# Estimates from a network trained on simulations for materials that may not exist (not calculations)

When triclinic In₃Rb₂K₁₃AsF₂₇ (P1̄) is calculated with ML-r2SCAN meta-GGA, the predicted volume deformation potential of the minimum direct band gap is -1.13 eV.
We ran ML-r2SCAN+U on tetragonal Mo₂As₄O₁₅ (I4̄) and found that its predicted volume deformation potential of the minimum direct band gap is -0.28 eV.
When rhombohedral ZrCa₆C₃O₁₄ (R3c) is calculated with ML-r2SCAN meta-GGA, the predicted volume deformation potential of the minimum direct band gap is -1.76 eV.
When triclinic W₂MnYO₈ (P1̄) is calculated with ML-r2SCAN+U, the predicted volume deformation potential of the minimum direct band gap is 1.75 eV.
We ran ML-r2SCAN meta-GGA on Y3Tm4ScO12 (Cc) (remark: 4f levels left out) and found that its predicted volume deformation potential of the minimum direct band gap is -2.95 eV.
When monoclinic TiCoSr₂O₆ (C2/m) is calculated with ML-r2SCAN+U, the predicted volume deformation potential of the minimum direct band gap is 0.28 eV.
We ran ML-r2SCAN+U on orthorhombic PtNi₂O₄ (Cmmm) and found that its predicted volume deformation potential of the minimum direct band gap is 0.13 eV.
When trigonal Bi₂Te₃ (P3̄m1) is calculated with ML-r2SCAN+rVV10, the predicted volume deformation potential of the minimum direct band gap is 3.17 eV.
When triclinic C₆H₁₁FNO₂Pb (P1̄) is calculated with ML-r2SCAN+rVV10, the predicted volume deformation potential of the minimum direct band gap is 0.54 eV.
When orthorhombic Cu₃ZnAl₂₀Se₃₂ (Amm2) is calculated with ML-r2SCAN meta-GGA, the predicted volume deformation potential of the minimum direct band gap is -0.91 eV.
When monoclinic SnGePbSe₄ (C2) is calculated with ML-r2SCAN+rVV10, the predicted volume deformation potential of the minimum direct band gap is 3.08 eV.
When triclinic Se₁₆H₃₀Cl₄O₂Mo₂ (P1̄) is calculated with ML-r2SCAN+rVV10, the predicted volume deformation potential of the minimum direct band gap is 0.57 eV.